Surrogate-model predictions for materials that may not exist.

lithium hexafluorophosphate (R-3m) | ML-r²SCAN (remark: without LO-TO splitting) | top optical phonon: 834 cm⁻¹
YRh(BO3)2 (R-3) | ML-r²SCAN (remark: without LO-TO splitting) | top optical phonon: 1265 cm⁻¹
MnRu7O16 (R32) | ML-r²SCAN (remark: without LO-TO splitting) | top optical phonon: 696 cm⁻¹
SrIr2O6 (P-31m) | ML-r²SCAN (remark: without LO-TO splitting) | top optical phonon: 660 cm⁻¹
Cs4FeW3O12 (Cc) | ML-r²SCAN+U (remark: without LO-TO splitting) | top optical phonon: 967 cm⁻¹
Al3LiPd2N8 (Pm) | ML-HSE06 (remark: without LO-TO splitting) | top optical phonon: 1640 cm⁻¹
indium tantalate (P-1) | ML-HSEsol (remark: without LO-TO splitting) | top optical phonon: 882 cm⁻¹
PtSnS4 (C2/m) | ML-r²SCAN+rVV10 (remark: without LO-TO splitting) | top optical phonon: 348 cm⁻¹
FeCoB8 (Pmn2_1) | ML-r²SCAN (remark: without LO-TO splitting) | top optical phonon: 1012 cm⁻¹
LaEu2AsN (Cmcm) | ML-r²SCAN (remark: without LO-TO splitting) | top optical phonon: 397 cm⁻¹
La4SnBiON (Pmn2_1) | ML-r²SCAN (remark: without LO-TO splitting) | top optical phonon: 437 cm⁻¹
SrSc2Se2Te2 (Cccm) | ML-r²SCAN+rVV10 (remark: without LO-TO splitting) | top optical phonon: 277 cm⁻¹
CaS3O10 (P2_1/c) | ML-r²SCAN (remark: without LO-TO splitting) | top optical phonon: 1411 cm⁻¹
KRb2Na4AgTe4 (Pca2_1) | ML-r²SCAN+rVV10 (remark: without LO-TO splitting) | top optical phonon: 178 cm⁻¹
Tl2FeI5 (Pnma) | ML-r²SCAN+U (remark: without LO-TO splitting) | top optical phonon: 215 cm⁻¹
Sn(SCAs)2 (C2/c) | ML-r²SCAN+rVV10 (remark: without LO-TO splitting) | top optical phonon: 1639 cm⁻¹
AlVO3 (P-1) | ML-r²SCAN+U (remark: without LO-TO splitting) | top optical phonon: 742 cm⁻¹
Rb3SmSb2 (Ibam) | ML-r²SCAN (remark: without LO-TO splitting) | top optical phonon: 160 cm⁻¹
LiN3·H2O (P6_3/mcm) | ML-r²SCAN (remark: without LO-TO splitting) | top optical phonon: 3542 cm⁻¹
germanium monoxide (P2_1/m) | ML-r²SCAN+rVV10 (remark: without LO-TO splitting) | top optical phonon: 611 cm⁻¹
MnPb2(BO3)2 (C2/m) | ML-r²SCAN+U+rVV10 (remark: without LO-TO splitting) | top optical phonon: 1277 cm⁻¹
LiSr2(CN2)Cl3 (Fd-3m) | ML-r²SCAN (remark: without LO-TO splitting) | top optical phonon: 2245 cm⁻¹
ThPdSn (F-43m) | ML-r²SCAN (remark: without LO-TO splitting) | top optical phonon: 140 cm⁻¹
K2CO3 (P21/c) | ML-r²SCAN (remark: without LO-TO splitting) | top optical phonon: 1472 cm⁻¹
MnFe3Ni2As8O19 (P-1) | ML-r²SCAN+U (remark: without LO-TO splitting) | top optical phonon: 807 cm⁻¹
Cs2RhO3 (Cmcm) | ML-r²SCAN+rVV10 (remark: without LO-TO splitting) | top optical phonon: 721 cm⁻¹
Sr2La2O5 (P-3m1) | ML-r²SCAN (remark: without LO-TO splitting) | top optical phonon: 494 cm⁻¹
Mg8In14Se15S14 (P4_122) | ML-r²SCAN+rVV10 (remark: without LO-TO splitting) | top optical phonon: 356 cm⁻¹
diindium pentatelluride (Cc) | ML-r²SCAN+rVV10 (remark: without LO-TO splitting) | top optical phonon: 200 cm⁻¹
Ba4Te3Mo3Se3S4 (P2/c) | ML-r²SCAN+rVV10 (remark: without LO-TO splitting) | top optical phonon: 442 cm⁻¹
Na2HgGeSe2Te2 (C2) | ML-r²SCAN+rVV10 (remark: without LO-TO splitting) | top optical phonon: 281 cm⁻¹
Ti3ReO8 (P2/m) | ML-r²SCANh (remark: without LO-TO splitting) | top optical phonon: 817 cm⁻¹